CaGeSe2 in C2/m
functional: ML-r²SCAN
hole mass: 0.35 m_e

amorphous P16Ge84
functional: ML-r2SCAN with HSE06's shift
remark: a learned potential made the glass; this method failed a lab check
predicted Tauc gap: 0.49 eV

monoclinic CsAuCl4 in C2/c
functional: ML-r2SCAN+rVV10
hole mass: 5.2 m_e

monoclinic Na3GaP2 in P2_1/c, substitutional Fe impurity at the Ga site
functional: ML-HSE06
remark: further charges may be stable
transition level above valence band (+1/0): 0.01 eV

Ba2(Se2O5)(SeO3) in Cmcm, F on O's site
functional: ML-DD-RSH-CAM
remark: further charges may be stable
transition level above valence band (0/-1): 3.88 eV

Li2Se (111) [Fm-3m]/AgAlS2 (101) [I-42d] heterojunction
functional: ML-r2SCAN+rVV10 with HSE06 band edges
valence offset (film less substrate): 0.18 eV

PtWS4 in P312
functional: ML-rev-vdW-DF2
formation energy: -0.51 eV/atom

La0.5Y0.5Al0.25In0.75O3/KTa0.25Sb0.75O3, (001) orientation, at the in-plane lattice constant of PbTiO3
functional: an ML model of a dielectric-dependent hybrid + SOC
remark: this method failed a lab check
electron barrier from the first layer into the second: -2.75 eV

monoclinic AcZnAs3O7 in Cm
functional: ML-r²SCAN
formation energy: -1.93 eV/atom

NiSb/Ga2AsSb (110) contact
functional: ML-r²SCAN
interface energy: 0.68 J/m²

InF3 (01-12) [R-3c]/Li2PdO2 (001) [Immm] heterojunction
functional: ML-r2SCAN+rVV10 with HSE06 band edges
valence offset (film less substrate): -4.77 eV

Ca6I5Cl7 in Amm2
functional: ML-r2SCAN+rVV10
mean electron effective mass: 0.94 m_e